formula  functional  remark  Ec(InP) - Ec(Al0.6875Ga0.3125P) [eV]
AlxGa1−xP (x = 0.6875)/indium phosphide (substrate: GaP(001))  ML-HSE06 + spin-orbit coupling  this method failed a lab check  -0.2